Ge4CuIn [I422] by ML-r2SCAN meta-GGA -> mean interband ε2 from 800 to 2500 nm 51.9
Pt2 Rh1 W2 [C2/m] by ML-r2SCAN meta-GGA -> mean interband ε2 from 800 to 2500 nm 59.1
Ag2 Ga2 La1 Ti2 [R-3m] by ML-r2SCAN meta-GGA -> mean interband ε2 from 800 to 2500 nm 31.7
Si1 Sr4 Zn3 [Pmm2] by ML-r2SCAN+rVV10 -> mean interband ε2 from 800 to 2500 nm 24.0
Ge1 In3 Si4 Y2 [P-4m2] by ML-r2SCAN meta-GGA -> mean interband ε2 from 800 to 2500 nm 47.4
Au1 In2 Mg1 Sr1 [I-4m2] by ML-r2SCAN meta-GGA -> mean interband ε2 from 800 to 2500 nm 19.5
Al4 Ir9 Sc1 W5 Zn1 [C2] by ML-r2SCAN meta-GGA -> mean interband ε2 from 800 to 2500 nm 25.3
La2YTe3 [P-62m] by ML-r2SCAN meta-GGA -> mean interband ε2 from 800 to 2500 nm 19.0
Hf2TiTe6 [C2/m] by ML-r2SCAN+rVV10 -> mean interband ε2 from 800 to 2500 nm 14.8
Co3 Mg2 Ni3 [P6_3/mcm] by ML-r2SCAN meta-GGA -> mean interband ε2 from 800 to 2500 nm 44.6
C2 Mg1 N2 Zr8 [P4/mmm] by ML-r2SCAN meta-GGA -> mean interband ε2 from 800 to 2500 nm 28.8
As1 Bi6 O12 [I4/mmm] by ML-r2SCAN+U -> mean interband ε2 from 800 to 2500 nm 2.3
CaZr3W8 [R3m] by ML-r2SCAN meta-GGA -> mean interband ε2 from 800 to 2500 nm 39.2
Ga2 Mg1 Zn1 [Cmcm] by ML-r2SCAN meta-GGA -> mean interband ε2 from 800 to 2500 nm 52.8
Ag4 Cu4 Sc1 [I4/mmm] by ML-r2SCAN meta-GGA -> mean interband ε2 from 800 to 2500 nm 38.4
Cu2 Sb1 Ti1 [Fm-3m] by ML-r2SCAN meta-GGA -> mean interband ε2 from 800 to 2500 nm 20.9